Neural-network predictions (not first-principles results).

Cu2InNbO6 (space group Fm-3m), (100) face; ML-RPBE; ΔE_S (RPBE) 0.55 eV
Bi3GaSe6 (space group Cmc21), (130) surface; an ML model of the study of adsorption in HSE06+D4 (starting from r²SCAN+rVV10's structures); E_ads of CO (HSE06+D4) -0.31 eV
PaTaO5 (space group Pbcm), (100) surface; ML-RPBE; ΔE_O (RPBE) 2.92 eV
AlGeSb (space group P4/nmm), (001) face; an ML model of the study of adsorption in HSE06 (starting from r²SCAN's structures); hybrid-DFT (HSE06) adsorption energy for *H 0.25 eV
Sc2Ti2N (space group P4/mmm), (001) face; ML-BEEF-vdW, on RPBE's structures; O adsorption energy (BEEF-vdW) -3.30 eV
V3Zn8 (space group C2/c), (10-1) face; ML-BEEF-vdW, on RPBE's structures; N adsorption energy (BEEF-vdW) -0.99 eV
Ta3Sn (space group P4_2/n), (110) face; ML-RPBE; ΔE_N (RPBE) -1.69 eV
Ti3Zn3N (space group Fd-3m), (111) face; ML-r²SCAN; adsorption energy E_ads of H at the r2SCAN level -1.49 eV
CsSr4YAs4 (space group Pmn2_1), (110) face; ML-RPBE; ΔE_N (RPBE) 0.74 eV
Cr2In4CuSe7S2 (space group Pm), (110) face; ML-RPBE; RPBE-calculated adsorption energy E_ads for OH 0.20 eV
SrCa4Mg5 (space group P4/mmm), (114) surface; ML-RPBE; RPBE-calculated adsorption energy E_ads for CO -0.94 eV
PtMg (space group R-3c), (21-31) face; an ML model of the study of adsorption in HSE06+D4 (starting from r²SCAN+rVV10's structures); adsorption energy of sulfur from HSE06 with the D4 dispersion correction -1.76 eV